Output of a DFT surrogate (not calculations):

We ran ML-r2SCAN on Ni2Au3Ge [No. 227] and found that its average linear thermal expansion coefficient at 300 K is 16.6 ppm/K.
We ran ML-r2SCAN+rVV10 on Fm-3m Rh(111) on Cmcm BaPd(111) (remark: this method failed a lab check) and found that its ideal work of separation (W_sep) is 2.53 J/m^2.